Estimated by a model fitted to DFT

ML-predicted HSE06 gives a Cl_O substitution next to a silicon atom occupying an yttrium site in C-type Y2O3 a charge-conserving binding energy for Cl_O(+1) + Si_Y(-1) → Cl_O–Si_Y(0) of 1.45 eV. estimated HSE06 predicts that the F_i-Li_i pair in alpha-quartz SiO2 [P3221] has a charge-neutral pair binding energy of 6.88 eV. ML-estimated HSE06 predicts that the P_Ga-Cl_i pair in wurtzite GaN [P63mc] has a binding energy (positive if they attract) (between neutral defects) of 1.81 eV. ML-HSE06 predicts that the nearest-neighbour configuration of a single As atom replacing In and Sn at a site normally held by In in zinc-blende InP has a binding energy of the +1 complex of 0.14 eV. ML-HSE06 predicts that Be at a site normally held by Ga paired with Ge on the Ga sublattice at nearest-neighbour distance in zinc-blende GaAs [F-43m] has an energy lowering upon pairing, Be_Ga(-1) + Ge_Ga(+1) → Be_Ga–Ge_Ga(0) of 0.27 eV. ML-predicted HSE06 gives a silicon interstitial beside a Be_i interstitial in silicon a binding energy (attraction positive) for Be_i(0) + Si_i(+1) → Be_i–Si_i(+1) of 2.03 eV. ML-estimated HSE06 predicts that As at a site normally held by C immediately neighbouring the B-on-Si substitution in 4H-SiC has a binding energy (positive if they attract) (Fermi level at mid-gap) of 1.58 eV. surrogate HSE06 gives N on O's site next to interstitial Fe in bixbyite In2O3 a binding energy (attraction positive) for N_O(+4) + Fe_i(+2) → N_O–Fe_i(+6) of -2.14 eV. ML-HSE06 predicts that a complex of a Be atom occupying a Ge site and Y on the Si site in SiGe, ordered as zinc blende (the real alloy is random) has a defect-pair binding energy for Be_Ge(-2) + Y_Si(+1) → Be_Ge–Y_Si(-1) of 1.27 eV. ML-predicted HSE06 predicts that W at a site normally held by Ca as a nearest neighbour of Ca on the F sublattice in fluorite CaF2 has a binding energy of the pair in charge state -1 of 2.38 eV. ML-estimated HSE06 hybrid DFT predicts that a bromine-for-phosphorus substitution paired with vanadium in an interstitial position in cubic gallium phosphide has a binding energy (positive if they attract) (Br_P(0) + vanadium_i(+1) → Br_P–vanadium_i(+1)) of 0.63 eV. ML-HSE06 gives a single Pd atom replacing C paired with substitutional Pt on the C site at nearest-neighbour distance in cubic diamond (C) a complex binding energy for total charge -1 of 3.99 eV. ML-HSE06 predicts that a complex of I substituting for O and Ti on the Al site in θ-Al2O3 has a binding energy of the neutral pair of 2.07 eV. ML-predicted HSE06 predicts that the I_S-N_S pair in 2H-MoS2 [P63/mmc] has a binding energy (positive if they attract) (I_S(+1) + N_S(-1) → I_S–N_S(0)) of 0.6 eV. ML-HSE06 hybrid DFT gives a pair made of In substituting for Si and a vanadium interstitial defect in β-silicon nitride an association energy (In_Si^- + vanadium_i^- -> (In_Si–vanadium_i)^2-, positive = bound) of -0.1 eV. estimated HSE06 predicts that B at a site normally held by Hf paired with one Y atom in place of a host Hf atom at nearest-neighbour distance in monoclinic HfO2 has a binding energy (positive if they attract) (B_Hf(-1) + Y_Hf(-1) → B_Hf–Y_Hf(-2)) of 0.28 eV. estimated HSE06 predicts that a complex of a Ge atom occupying an Al site and Sn on the Al site in wurtzite AlN has a binding energy (attraction positive) for Ge_Al(-1) + Sn_Al(-1) → Ge_Al–Sn_Al(-2) of 0.37 eV. ML-estimated HSE06 predicts that Mn on Zn's site next to O on Te's site in zinc-blende ZnTe has a binding energy of the complex formed via Mn_Zn(0) + O_Te(0) → Mn_Zn–O_Te(0) of 0.3 eV. ML-predicted HSE06 gives substitutional In on the Zr site with Sc at a site normally held by Zr as its nearest neighbour in monoclinic ZrO2 a reaction energy gain for In_Zr(-1) + Sc_Zr(-1) → In_Zr–Sc_Zr(-2) of -0.14 eV. ML-predicted HSE06 gives the Sc_Hf-Zr_O complex in Hf0.5Zr0.5O2 in hafnia's polar orthorhombic form, with Hf and Zr in alternate (001) planes a binding energy with the Fermi level at the conduction band's bottom of 0.07 eV. surrogate HSE06 predicts that In on Ga's site next to Te on O's site in β-Ga2O3 has a binding energy (Fermi level at mid-gap) of -0.04 eV. ML-predicted HSE06 gives Be on Si's site next to Ta on Hf's site in HfSiO4 [I41/amd] a fixed-charge binding energy (q = -2) of 0.22 eV. estimated HSE06 predicts that an extra, interstitial hydrogen atom beside a cobalt interstitial in anatase (TiO2) has an association energy for Co_i(+2) + H_i(+1) → Co_i–H_i(+3) of -0.18 eV. ML-predicted HSE06 gives Fe occupying one Ti site with Sr substituting for Ti as its nearest neighbour in tetragonal SrTiO3 a E_B (neutral) of 0.36 eV.